Estimated by a model fitted to DFT

P63mc InN(11-20) on Pm-3m KMnF3(100)
functional: estimated r2SCAN+rVV10
work of separation: 1.8 J/m²

1T'-MoTe2(001) on orthorhombic NiSi(011)
functional: estimated r2SCAN+rVV10
work of separation: 0.76 J/m²

tetragonal AgInS2(101) on tetragonal MgSiAs2(101)
functional: estimated r2SCAN+rVV10
work of separation: 1.08 J/m²

rhombohedral RbDyO2(0001) on rhombohedral B6P(01-12)
functional: estimated r2SCAN+rVV10
work of separation: 0.41 J/m²

cubic YPt3(111) on monoclinic MoO2(10-1)
functional: estimated r2SCAN+rVV10
work of separation: 1.59 J/m²

cubic LaRu2(100) on cubic SrPd2(100)
functional: estimated r2SCAN+rVV10
work of separation: 3.17 J/m²

hexagonal Sm(0001) on orthorhombic Sr2Sn(101)
functional: estimated r2SCAN+rVV10
remark: this method failed a lab check: work of separation
work of separation: 1.42 J/m²

Fm-3m HfN(100) on P4/mmm CuAu(001)
functional: estimated r2SCAN+rVV10
work of separation: 2.64 J/m²

α-BaCu2S2(100) on rhombohedral KHoS2(0001)
functional: estimated r2SCAN+rVV10
work of separation: 0.63 J/m²

Pm-3n Mo3Ga(110) on Fd-3m Bi2Ir2O7(100)
functional: estimated r2SCAN+rVV10
work of separation: 3.92 J/m²

tetragonal Cu2ZnGeSe4(101) on monoclinic HfO2(10-1)
functional: estimated r2SCAN+rVV10
work of separation: 0.86 J/m²

orthorhombic YGe(010) on hexagonal MgB2(10-11)
functional: estimated r2SCAN+rVV10
work of separation: 2.32 J/m²

cubic BaNbO3(100) on β-BeO2H2(001)
functional: estimated r2SCAN+rVV10
remark: this method failed a lab check: work of separation
work of separation: 0.91 J/m²

trigonal Ta2C(01-11) on hexagonal GaN(0001)B
functional: estimated r2SCAN+rVV10
remark: this method failed a lab check: work of separation
work of separation: 2.86 J/m²

bcc Li(110) on hexagonal ScAl3C3(0001)
functional: estimated r2SCAN+rVV10
remark: this method failed a lab check: work of separation
work of separation: 1.82 J/m²

Pnma BeAl2O4(100) on Pnma GdAlO3(110)
functional: estimated r2SCAN+rVV10
work of separation: 3.02 J/m²